Machine-learning estimates for known or invented materials:

crystal	space group	case	functional	remark	result
V3Ga in contact with a-ZrO2	-	-	ML-DFT (r2SCAN)	a learned potential made the glass; this method failed a lab check	effective work function 4.03 eV
MgF2 (magnesium fluoride)	P42/mnm, tetragonal	substitutional O impurity at the F site	ML-hybrid DFT (HSE06)	further charges may be stable	transition level above valence band (0/-1) 5.15 eV